Surrogate-model predictions

2H-WSe₂ (P6₃/mmc), Na(W)–Ti(W) pair | ML-estimated HSE | binding energy (positive if they attract) (between neutral defects) 1.05 eV
bixbyite Y₂O₃, Hf(Y)–P(O) pair | estimated HSE | binding energy (positive if they attract) (Hf_Y(+1) + P_O(+1) → Hf_Y–P_O(+2)) 0.25 eV
Ca1 F2 (Fm-3m), O(F)–Si(F) pair | estimated HSE (remark: shallow levels aren't counted) | transition level above valence band (0/-1) 5.84 eV
CuAu-I ordered InGaAs₂ (P-4m2), Nb(Ga)–Sn(In) pair, alloy with ordered site occupancy | surrogate HSE | binding energy (positive if they attract) (between neutral defects) 0.06 eV
hafnon (HfSiO₄), La(Hf)–Mn(Hf) pair | ML-estimated HSE | binding energy (positive if they attract) (La_Hf(0) + Mn_Hf(+2) → La_Hf–Mn_Hf(+2)) 0.37 eV
GaP (F-43m), Be migration by the vacancy mechanism, zinc-blende, on Ga's site, paired with a vacancy of Ga, charge -4 | ML-predicted r²SCAN | migration barrier 2.05 eV
hexagonal GaN, Li(Ga)–V(Ga) pair | ML-predicted HSE | binding energy (positive if they attract) (Li_Ga(-2) + v_Ga(-2) → Li_Ga–v_Ga(-4)) -1.28 eV
diamond cubic Si (Fd-3m), As(Si)–Ta(Si) pair | ML-predicted HSE | binding energy (positive if they attract) (As_Si(+1) + Ta_Si(+1) → As_Si–Ta_Si(+2)) -0.26 eV
monoclinic HfO₂, As(Hf)–Liᵢ pair | estimated HSE | binding energy (positive if they attract) (As_Hf(+1) + Li_i(+1) → As_Hf–Li_i(+2)) 0.25 eV
alpha-Al2O3 (R-3c), In on Al's site next to Ti on Al's site | surrogate HSE | binding energy (positive if they attract) (between neutral defects) 0.06 eV
4H-SiC, Crᵢ–Mnᵢ pair | ML-predicted HSE | binding energy (positive if they attract) (between neutral defects) 1.35 eV
zinc-blende AlAs (F-43m), F on As's site next to interstitial N | estimated HSE | binding energy (positive if they attract) (F_As(+1) + N_i(-1) → F_As–N_i(0)) 1.99 eV